Machine-learning estimates, not calculations

| Crystal | Space group | Case | Method | Result |
|---|---|---|---|---|
| polar orthorhombic HfO2 | - | Ti in place of one Hf atom beside Ta replacing a Hf atom | surrogate HSE06 | binding energy with pair and constituents neutral 1.26 eV |
| wurtzite AlN | - | substitutional S on the N site paired with Y substituting for Al at nearest-neighbour distance | estimated HSE06 | binding energy (positive if they attract) (S_N(0) + Y_Al(0) + e⁻ → S_N–Y_Al(-1)) 0.17 eV |
| quartz-type GeO2 | - | complex of Be in place of one Ge atom and a Li_Ge substitution | estimated HSE06 | neutral-state association energy 2.33 eV |
| theta-Al2O3 | - | V_O defect and one La atom in place of a host Al atom on neighbouring sites | ML-HSE06 | neutral complex dissociation energy 0.95 eV |
| 4H-SiC | - | Al in place of one C atom next to Be in place of one Si atom | ML-estimated HSE06 | fixed-charge binding energy for Al_C(+1) + Be_Si(-1) → Al_C–Be_Si(0) 2.76 eV |
| zinc-blende InP | - | As on the In sublattice adjacent to a single Fe atom replacing In | ML-predicted HSE06 | binding energy (positive if they attract) (As_In(+1) + Fe_In(0) → As_In–Fe_In(+1)) 0.52 eV |
| diamond cubic Si | Fd-3m | nearest-neighbour pair of the Be interstitial and Ga occupying one Si site | ML-HSE06 | Fermi-level-dependent binding energy at the conduction band's bottom 0.15 eV |
| MgO | Fm-3m | Se_O substitution next to interstitial chromium | ML-HSE06 | binding energy associated with Se_O(0) + Cr_i(+1) → Se_O–Cr_i(+1) 0.29 eV |
| α-quartz SiO2 | - | 1NN complex of one As atom in place of a host O atom with the Ge-on-Si substitution | ML-estimated HSE06 | energy gain upon As_O(0) + Ge_Si(0) → As_O–Ge_Si(0) 0.73 eV |
| beta-Ga2O3 | C2/m | Mo on Ga's site next to N on O's site | surrogate HSE06 | binding energy (attraction positive) for Mo_Ga(+2) + N_O(0) → Mo_Ga–N_O(+2) 1.14 eV |
| monoclinic ZrO2 | - | substitutional Re on the Zr sublattice paired with a Te atom occupying an O site | ML-HSE06 | binding energy evaluated at mid-gap 0.75 eV |
| wurtzite GaN | - | substitutional Y on the Ga site paired with substitutional Hf on the Ga site at nearest-neighbour distance | estimated HSE06 | neutral binding energy 0.07 eV |